These calculated values have been blurred a little, so none is exact

Crystal; Space group; System; Theory; Result
4H-SiC; -; nitrogen on the carbon site beside magnesium substituting for silicon; approximate HSE06; pair binding energy for a Fermi level at the valence band's top 0.87 eV
α-Al2O3; R-3c; one O atom in an interstitial position and one Ge atom in place of a host Al atom on neighbouring sites; approximate HSE06; pair binding energy (Ge_Al(+1) + O_i(-2) → Ge_Al–O_i(-1)) 0.65 eV